- monoclinic Y3PuGe3 (C2): ML-r2SCAN Drude plasma energy ħΩ_p 1.0 eV
- fcc Au (111) deposited on cubic YP (100): ML-r2SCAN+rVV10 (remark: this method failed a lab check) interface separation energy 1.6 J m⁻²
- rock-salt LiF (100) deposited on cubic FeSi (100): ML-r2SCAN+rVV10 (remark: this method failed a lab check) interface separation energy 0.6 J m⁻²
- bilayer MgIn2Se4: ML-r2SCAN+rVV10 (remark: this method failed a lab check) separation work 0.26 J m⁻²
- orthorhombic Dy2Ru2Sn (Immm): ML-r2SCAN compression modulus 116 GPa
- single-layer SnO/Pd (100): ML-r2SCAN+rVV10 ideal work of separation (unrelaxed) 2.5 J m⁻²
- monoclinic Lu2Zr2O7(001) slab (C2/m): ML-r2SCAN ionisation energy 6.3 eV
- Si1−xGex (x = 0.71875)/Si0.5Ge0.40625Sn0.09375 heterojunction on a (001) Si substrate: ML-HSE06+SOC (remark: this method failed a lab check) CBO (Si0.5Ge0.40625Sn0.09375 relative to Si0.28125Ge0.71875) -0.1 eV
- monoclinic Lu2WO6 (P21/c): ML-r2SCAN ε∞ 4.5
- La2NiSe (Cmcm): ML-r2SCAN+rVV10 Drude plasma energy ħΩ_p 2.8 eV
- Ta3Fe gate electrode on SiO2: ML-r2SCAN (remark: a learned potential made the glass; this method failed a lab check) effective work function (EWF) 4.0 eV
- orthorhombic SrSn (001)/monoclinic ScTaO4 (010) stack: ML-r2SCAN+rVV10 with HSE06 band edges (remark: this method failed a lab check) n-type Schottky barrier 1.1 eV
- ZnB4Te7 (C2): ML-HSEsol total (electronic + ionic) dielectric constant 10
- TbSrZn11 (R-3m): ML-r2SCAN ΔEf -0.3 eV per atom
- TmAsO4 (I41/amd): ML-r2SCAN ε∞ 3.4
- amorphous La66Si34 oxide: ML-r2SCAN (remark: a learned potential made the glass) predicted gap with tail states 4.3 eV
- Ba in Ru at 550 K: ML-r2SCAN free energy change per solute atom on segregation from the bulk to grain boundaries -1.9 eV
- a-SiO2/a-HfO2 interface with Gd–Ti oxide interlayer (cation ratio 50:50): ML-r2SCAN (remark: a learned potential made the glass; this method failed a lab check; the HfO2 is largely crystalline) change in threshold voltage -0.22 V
- monoclinic NaTl2AgI4 (P2/m): ML-r2SCAN+rVV10 ΔEf -0.8 eV per atom
- Hf5Co6Al (Immm): ML-r2SCAN Drude plasma energy ħΩ_p 3.2 eV
- monoclinic TmCuO2 (P2/c), Cu-site vacancy (V_{Cu}): ML-r2SCAN with HSE06 band edges (remark: further charges may be stable; 4f levels left out) charge-state transition level (0/1+) referenced to the VBM 0.2 eV
- C2/c Ta2O5(100) on Pm-3m TlCl(110), fit 2: ML-r2SCAN+rVV10 with HSE06 band edges VBO (Ta2O5 relative to TlCl) -2.0 eV
- monolayer WSSe (S side down) on Sb(0001): ML-r2SCAN+rVV10 with HSE06 band edges (remark: this method failed a lab check) n-type Schottky barrier 0.3 eV
- Ag with I in solid solution (550 K): ML-r2SCAN free energy change per solute atom on segregation from the bulk to grain boundaries -0.6 eV
- SrTiO3/NaTaxSb1−xO3 (x = 0.25) heterojunction on a (001) LSAT substrate: an ML model of a dielectric-dependent hybrid+SOC (remark: this method failed a lab check) CBO (NaTa0.25Sb0.75O3 relative to SrTiO3) 0.0 eV
- In0.75Ga0.25As0.1875P0.8125/In0.3125Al0.6875As0.375Sb0.625 heterojunction on a (110) GaAs substrate: ML-HSE06+SOC (remark: this method failed a lab check) VBO (In0.75Ga0.25As0.1875P0.8125 relative to In0.3125Al0.6875As0.375Sb0.625) -0.9 eV
- Sr2IrNbO6 (Fm-3m): ML-r2SCAN ε∞ 6.5
- trigonal BaLaO2(10-11) slab (P-3m1): ML-r2SCAN surface formation energy 0.6 J m⁻²
- amorphous Nb95Ta5 oxide: ML-r2SCAN with HSE06's shift (remark: a learned potential made the glass; this method failed a lab check) predicted optical band gap (Tauc) 4.1 eV
- hexagonal Ru (ruthenium metal) (P63/mmc), single gallium impurity atom: ML-r2SCAN enthalpy of solution from the pure element -0.1 eV
- tetragonal BeInBGeN4(100) slab (I-4): ML-r2SCAN surface formation energy 2.0 J m⁻²
- InP1−xSbx (x = 0.4375)/HgxCd1−xSe (x = 0.625) heterojunction on a (110) InP0.9375Sb0.0625 substrate: ML-HSE06+SOC (remark: this method failed a lab check) VBO (InP0.5625Sb0.4375 relative to Hg0.625Cd0.375Se) 0.6 eV